The ML-estimated Debye characteristic temperature of LaTi2Ga4 takes the value 311 K.
Nb10SF4 -> ML-estimated θ_D: 360 K
The ML-estimated Debye temperature associated with SnGaO4 is 559 kelvin.